Estimates for ideal, clean interfaces

ML-predicted r²SCAN+rVV10 predicts that rosiaite-type PbSb₂O₆(101̄1) on an anosovite-type Ta₃N₅(001) substrate has a W_sep of 2.3 J/m^2. ML-predicted r²SCAN+rVV10 gives ε-Ni₃N(112̄1) on a hexagonal GaS(0001) substrate (remark: this method failed a lab check: work of separation) a W_sep of 0.9 J/m^2.